Estimated by a model fitted to DFT

wurtzite AlN [P63mc], As on N's site next to Ga on Al's site by ML-estimated HSE06 (remark: shallow levels aren't counted) → charge-state transition level (+1/0) referenced to the VBM 1.3 eV
corundum (alumina), S incorporated on the O sublattice paired with N incorporated on the O sublattice by ML-predicted HSE06 (remark: shallow levels aren't counted) → charge-state transition level (+5/+4) referenced to the VBM 0.3 eV